# ML estimates for possibly hypothetical materials

We ran ML-DFT-HSE06 on Sr4Ag2O (I4/mmm) and found that its estimated band gap is 0.00 eV.
When amorphous Fe49Si29Al22 oxide is calculated with ML-DFT-r2SCAN (remark: a learned potential made the glass), the static dielectric constant is 8.6.
We ran ML-DFT-r2SCAN on NaSrCaSiO4F (Fmmm) and found that its static permittivity is 11.3.
We ran ML-DFT-r2SCAN on the (102) surface of Li2BeSiSe4 (I-4) and found that its ionization energy is 5.91 eV.